ML-DD-RSH-CAM with spin-orbit coupling gives scheelite-type LuPO₄ a predicted band gap of 9.86 eV. ML-HSE06 predicts that K2TbCl5 (Pnma) (remark: 4f levels left out) has a predicted band gap of 6.25 eV. ML-HSE06 gives C₁₀H₈ClN₃O₂ (P-1) a predicted band gap of 3.38 eV. ML-HSE06 predicts that Na₂CoVF₇ (Pmn2₁) has a predicted band gap of 3.31 eV. ML-HSE06 gives LiTa₃Bi₈MoS₃O₂₄ (P4mm) a predicted band gap of 1.32 eV. ML-HSE06 predicts that C₁₂H₈Cl₃BO₂S (P-1) has a predicted band gap of 3.72 eV. ML-HSE06 gives Zn₈Ir₂Ga (C2/m) a predicted band gap of 0.00 eV. ML-HSE06 gives Tl₃CeF₇ (Cm) a predicted band gap of 2.81 eV.